Al0.875Ga0.125As0.5Sb0.5/In0.1875Al0.8125As0.5625Sb0.4375 heterojunction on InP(001)
functional: ML-HSE06 with spin–orbit coupling
remark: this method failed a lab check
hole barrier from the first layer into the second: -0.04 eV

In0.5Ga0.5As/In0.125Ga0.875As0.25P0.75 heterojunction on GaSb(110)
functional: ML-HSE06 with spin–orbit coupling
remark: this method failed a lab check
hole barrier from the first layer into the second: 0.00 eV

In0.5Ga0.5As0.0625Sb0.9375/AlSb heterojunction on InP(110)
functional: ML-HSE06 with spin–orbit coupling
remark: this method failed a lab check
hole barrier from the first layer into the second: 0.59 eV

Si0.90625Sn0.09375/In0.3125Al0.25Ga0.4375As heterojunction on Si0.8125Ge0.1875(001)
functional: ML-HSE06 with spin–orbit coupling
remark: this method failed a lab check
hole barrier from the first layer into the second: -0.10 eV